Surrogate-model predictions

{"formula": "HfO2", "case": "Te_O–V_O pair carrying total charge +2, polar orthorhombic", "xc": "surrogate HSE06", "rate-limiting migration barrier [eV]": 2.7}